Machine-learning estimates, not calculations

According to surrogate r2SCAN+rVV10, LiTl (100) on Bi₂OS₂ (001) (remark: this method failed a lab check: work of separation) has a work of separation of 0.8 J/m².
According to surrogate r2SCAN+rVV10, P4/nmm HfSiS(001) on Cmmm Ta5B6(010) has a work of separation of 1.3 J/m².
At the surrogate r2SCAN+rVV10 level, Fe₃Al₂Si₄ (021) on Ru (0001) shows a work of separation of 4.8 J/m².
At the surrogate r2SCAN+rVV10 level, Na (110) on K₃Sb (0001) (remark: this method failed a lab check: work of separation) shows a work of separation of 0.3 J/m².
At the surrogate r2SCAN+rVV10 level, TiRu (100) on Nb₆C₅ (021) shows a work of separation of 3.9 J/m².
At the surrogate r2SCAN+rVV10 level, Fm-3m InTe(111) on Fm-3m Ni(111) shows a work of separation of 1.9 J/m².
According to surrogate r2SCAN+rVV10, Cu₂HgSiSe₄ (010) on monoclinic HfO₂ (101̄) has a work of separation of 0.6 J/m².
According to surrogate r2SCAN+rVV10, Nb₅Te₄ (110) on LaAsTe (001) (remark: this method failed a lab check: work of separation) has a work of separation of 0.6 J/m².
At the surrogate r2SCAN+rVV10 level, Ni₃B (010) on NaNO₃ (0001) (remark: this method failed a lab check: work of separation) shows a work of separation of 0.9 J/m².
According to surrogate r2SCAN+rVV10, ZrIr₃ (100) on In₂S₃ (001) (remark: this method failed a lab check: work of separation) has a work of separation of 2.4 J/m².
According to surrogate r2SCAN+rVV10, ScRh₃ (110) on Ac (110) has a work of separation of 3.9 J/m².
At the surrogate r2SCAN+rVV10 level, Ni(001) on TiSi-ended Ti5Si3(10−11) (Mn5Si3 structure) (remark: this method has passed no lab check, and failed one on pairs that react) shows a work of separation of 4.4 J/m².